Surrogate-model predictions

Within ML-r2SCAN+rVV10, LaOS(111) covered by Au(100) (remark: this method failed a lab check: work of separation) is found to have an ideal work of separation (W_sep) of 0.86 J/m2.
RbSmSe2(10-11) covered by ScAlN2(010) [wurtzite (10-10)] was studied in ML-r2SCAN+rVV10, where its ideal work of separation (W_sep) equals 0.93 J/m2.
Within ML-r2SCAN+rVV10, RbErS2(0001) covered by Nd2O3(0001) is found to have an ideal work of separation (W_sep) of 0.21 J/m2.
Within ML-r2SCAN+rVV10, Pm-3m YPt3(110) on I4/mcm V5Si3(110) is found to have an ideal work of separation (W_sep) of 4.94 J/m2.
Within ML-r2SCAN+rVV10, MgI2(01-11) covered by hexagonal La(0001) (remark: this method failed a lab check: work of separation) is found to have an ideal work of separation (W_sep) of 0.83 J/m2.
Cd(0001) on HfSi(210) (FeB structure) was studied in ML-r2SCAN+rVV10 (remark: this method has passed no lab check, and failed one on pairs that react), where its separation work equals 1.48 J/m2.
Within ML-r2SCAN+rVV10, cubic ZrO2(111) covered by rhombohedral LaAlO3(10-11) is found to have an ideal work of separation (W_sep) of 0.99 J/m2.
Si(110) covered by WSi2(110) was studied in ML-r2SCAN+rVV10 (remark: this method failed a lab check: work of separation), where its ideal work of separation (W_sep) equals 2.78 J/m2.
GaAs(110) covered by MgPd(111) was studied in ML-r2SCAN+rVV10 (remark: this method failed a lab check: work of separation), where its ideal work of separation (W_sep) equals 1.62 J/m2.
CdTe(110) covered by Sr3SnO(110) was studied in ML-r2SCAN+rVV10 (remark: this method failed a lab check: work of separation), where its ideal work of separation (W_sep) equals 0.9 J/m2.
tetragonal YSi2(001) covered by Hf5Si3(10-10) was studied in ML-r2SCAN+rVV10, where its ideal work of separation (W_sep) equals 3.44 J/m2.
Within ML-r2SCAN+rVV10, Y5Si3(0001) covered by PtGe2(110) is found to have an ideal work of separation (W_sep) of 2.76 J/m2.